# A fitted model's guesses (not first-principles results)

When Co4Al13Mn4 in P-62m, No. 189 is calculated with ML-DFT-r2SCAN (remark: without LO-TO splitting), the highest zone-center phonon is 408 cm⁻¹.
When MnSnP2O8 in C2/m, No. 12 is calculated with ML-r2SCAN+U (remark: without LO-TO splitting), the highest zone-center phonon is 1216 cm⁻¹.